README: all listed values are machine-learned estimates of what the stated method would give and should not be cited as calculations or measurements. Some random noise has been added.

The ML-r2SCAN value of the interfacial segregation energy for a single vanadium interstitial where Ta5Si3 meets Si(111) (remark: an idealized interface) is -2.3 eV.
Applied to a film of Ag(111) on VN(001) (rock salt structure) with 0.58 ML of Cr at the interface (remark: not checked against measurements), ML-r2SCAN gives the relaxed film-substrate work of separation as 2.28 J/m².
Density functional theory with ML-HSE06 puts the pair binding energy (neutral charge states, negative if unbound) for SiGe, ordered as zinc blende (the real alloy is random) containing Cr on the Si sublattice and the Nb-on-Ge substitution as nearest neighbours at 2.8 eV.
The ML-HSE06 pairwise binding energy for a complex of the Nb interstitial and one Bi atom in place of a host S atom at nearest-neighbour separation in bulk 2H-WS2 (remark: all defects neutral) is 1.09 eV.
Density functional theory with ML-r2SCAN puts the minimum segregation energy (interface minus semiconductor interior, at the most favourable site) for P on the Si sublattice at an interface site in the amorphous Y0.8Sr0.2O1.4/Si(001) stack (remark: an idealized interface; a learned potential made the glass) at -0.27 eV.
Note that the ML-HSE06 complex binding energy (sum of the two neutral formation energies minus that of the neutral pair) for a defect pair in GaP (F-43m) with Sb substituting for P next to a single Cl interstitial is 0.0 eV.
